{"formula": "amorphous (PbO)₀.₉₃(La₂O₃)₀.₀₇", "xc": "ML-r2SCAN+rVV10", "remark": "a learned potential made the glass", "density ρ [g/cm³]": 7.79}
{"formula": "amorphous (Ta₂O₅)₀.₆₂(P₂O₅)₀.₃₁(Nb₂O₅)₀.₀₇", "xc": "ML-r²SCAN", "remark": "a learned potential made the glass", "static relative permittivity εr": 13.7}
{"formula": "La2CoNiC", "sg": "P4/mmm", "case": "C migration by the interstitial mechanism, path: the easiest", "xc": "ML-r2SCAN on a learned potential's paths", "migration barrier [eV]": 1.16}
{"formula": "CaScAg₃Sn", "sg": "P1̄", "xc": "ML-r²SCAN", "ħω_p [eV]": 3.00}